According to ML-r²SCAN+rVV10, a neutral Ag vacancy in Ag8HfTe6 (R-3) (Ag-rich) has a formation energy of 0.1 eV. According to ML-DFT (r2SCAN), glassy Mg17P10Ta73 (remark: a learned potential made the glass) has a formation energy of 0.0 eV/atom. According to ML-DFT (r2SCAN), the Zr2Ag2Al(111) surface (P4mm) has a surface energy of 1.5 J/m². At the ML-r²SCAN with HSE06 band edges level, the Li_{Sr} defect in SrMg3SiN4 (I4_1/a) (remark: further charges may be stable) shows a transition level above valence band (0/-1) of 0.6 eV. At the ML-DFT (r2SCAN) level, crystalline Hf3Ta on amorphous Al2O3 (remark: a learned potential made the glass; this method failed a lab check) shows an effective work function of 3.7 eV. At the ML-r²SCAN+rVV10 level, the CsPSe3(001) surface (P2_1) shows an ionization potential of 4.9 eV. At the ML-r²SCAN+U and HSE06 level, La2GdAlO6 (R-3) shows a static dielectric constant of 34. According to ML-r²SCAN+rVV10, bilayer CdC4N2H4Br2 (remark: this method failed a lab check) has a work of separation of 0.28 J/m². According to ML-hybrid DFT (HSE06), Sr3Ti2Cu3Ru3Pb2O21 (I-4) has an electronic permittivity of 7.6. According to ML-r²SCAN+rVV10, amorphous Mo65B35 oxide (remark: a learned potential made the glass) has a formation energy of -2.3 eV/atom. At the ML model of a dielectric-dependent hybrid+SOC level, the Ba0.5Pb0.5Ti0.75Ge0.25O3/BaxCa1−xTiO3 (x = 0.5) heterojunction, strained to SrTiO3 (001) (remark: this method failed a lab check) shows an electron barrier from the first layer into the second of 0.0 eV. At the ML-r²SCAN+rVV10 level, Sn8BiSbTe2As4 (P4/nmm) shows a predicted band gap of 0.0 eV. According to ML-r²SCAN with HSE06 band edges, Y on Zn's site in Gd3Y2ZnPO7 (P-1) (in the growth that favours it most) (remark: further charges may be stable) has a formation energy with Fermi level in mid gap of 1.8 eV. At the ML-DFT (r2SCAN) level, the Fr3CsZn2I2Cl6(20-21) surface (P-3m1) shows an ionization potential of 5.7 eV. According to ML-DFT (r2SCAN), Nb2AuB (P6_3/mmc) has a bulk modulus of 188 GPa. According to ML-r²SCAN+rVV10, 2L-Ta3Cl8 (remark: this method failed a lab check) has a work of separation of 0.23 J/m². According to ML-DFT (r2SCAN), Ta0.61Hf0.17Zr0.14Si0.08O2.305 glass (remark: a learned potential made the glass) has a static dielectric constant of 17. According to ML-DFT (r2SCAN), the a-SiO2/a-HfO2 interface with Be–Mo oxide interlayer (cation ratio 75:25) (remark: a learned potential made the glass; this method failed a lab check; the HfO2 is largely crystalline) has a threshold shift of 0.08 V. According to ML-r²SCAN with HSE06 band edges, the interface between NiAs2 and Si(110) (remark: this method failed a lab check) has an electron barrier of 0.6 eV. At the ML-r²SCAN+rVV10 level, 2L-TiSiTe (remark: this method failed a lab check) shows a work of separation of 0.46 J/m². At the ML-DFT (r2SCAN) level, the interface between TaNi3 and InGaAs2(110) shows an interface energy of 1.0 J/m². At the ML-hybrid DFT (HSE06) level, the V_{Si} defect in PtSiSb (Pbca) (remark: further charges may be stable) shows a transition level above valence band (0/-1) of 0.2 eV. According to an ML model of the study of adsorption in HSE06 (starting from r²SCAN's structures), the Hf3Se(001) surface (I-4) has an adsorption energy of S by HSE06 of -3.8 eV. At the ML model of the study of adsorption in HSE06+D4 (starting from r²SCAN's structures) level, the Sc3Ti3N5(010) surface (P2_1/c) shows an adsorption energy of S by HSE06+D4 of -3.6 eV.